crystal  symmetry  method  result
Sr2Ba3O5  Immm  ML-DFT-r2SCAN  effective mass (holes) 1.31 m_e
orthorhombic Ba2IrO5  Pnma, no. 62  ML-DFT-r2SCAN  effective mass (holes) 6.3 m_e
trigonal EuZrNbO6  P312, no. 149  ML-DFT-r2SCAN  effective mass (holes) 2.93 m_e
monoclinic SrHg3Ti4O12  C2/m, no. 12  ML-DFT-r2SCAN  effective mass (holes) 1.91 m_e
ZnVF6  C2/m  ML-r²SCAN+U  effective mass (holes) 19.2 m_e
orthorhombic SrBaBeSbAs  Cmc2_1, no. 36  ML-r²SCAN+rVV10  effective mass (holes) 0.39 m_e
Ta2Fe4GaAl  P4/mmm  ML-DFT-r2SCAN  effective mass (holes) 0.67 m_e
trigonal C30S34  P3_112, no. 151  ML-r²SCAN+rVV10  effective mass (holes) 5.3 m_e
monoclinic La2NiPdO6  P2_1/c, no. 14  ML-r²SCAN+U  effective mass (holes) 2.06 m_e
rhombohedral ordered Cs0.6K2Rb0.4As  R32, no. 155  ML-r²SCAN+rVV10  effective mass (holes) 4.1 m_e
monoclinic FeNbO2F4  C2, no. 5  ML-r²SCAN+U  effective mass (holes) 4.5 m_e
cubic ordered Zn0.75Cd0.25F2  Pm-3m, no. 221  ML-DFT-r2SCAN  effective mass (holes) 2.65 m_e
CuSc2B4O10  P21/c  ML-DFT-r2SCAN  effective mass (holes) 14.7 m_e
SrTeS3  Pna21  ML-r²SCAN+rVV10, without spin-orbit coupling, averaged at 300 K, over all directions  average hole effective mass 0.54 m_e
K9Mg3Cu8Hg2F43  Pm  ML-DFT-r2SCAN  effective mass (holes) 17.9 m_e
FrNbO(OH)4  P-1  ML-DFT-r2SCAN  effective mass (holes) 13.5 m_e